Formula & Symmetry & Case & Functional & Remark & Result \\
\hline
monoclinic ZnWO4(010)/orthorhombic YFeO3(110) interface & - & - & ML-r²SCAN+rVV10 with HSE06 band edges & - & valence offset (film less substrate) -1.01 eV \\
amorphous Te-Ge-Sb (22 at.% Ge and 13 at.% Sb, balance Te) & - & - & ML-r²SCAN+D3 & a learned potential made the glass & formation energy 0.04 eV/atom \\
interface of In0.1875Al0.8125As0.5P0.5 with MgS (substrate: GaSb(001)) & - & - & ML-HSE06 with spin–orbit coupling & this method failed a lab check & hole barrier from the first layer into the second 1.91 eV \\
TaB2 on Ga2AsSb(110) & - & - & ML-r²SCAN & - & interface energy 1.26 J/m² \\
MgZn2CdPdF11 & P-1 & - & ML-r²SCAN & - & predicted band gap 1.13 eV \\
Pt3Mo2 & Cmcm, no. 63 & (010) facet & ML-r²SCAN & - & work function 5.09 eV \\
Si4H10CuSN2 & C2/m, no. 12 & - & ML-HSE & - & predicted band gap 3.45 eV \\
Tl6GeF12 & R-3, no. 148 & - & ML-r²SCAN & - & shear modulus 6.8 GPa \\
amorphous boron aluminum tellurium oxide (B0.62Al0.21Te0.17O1.585) & - & - & ML-r²SCAN+rVV10 & a learned potential made the glass & density 2.94 g/cm³ \\
Y4SbSr5 & P4/mmm, no. 123 & - & ML-r²SCAN & - & shear modulus 15.7 GPa \\
YZnSi2 & Im-3m, no. 229 & (111) facet & ML-r²SCAN & - & work function 3.96 eV \\
tetragonal Ga2AsP(100) [zincblende (110)] contacted by TiSi2(010) (Cmcm) & - & - & ML-r²SCAN+rVV10 with HSE06 band edges & this method failed a lab check & electron barrier 1.17 eV \\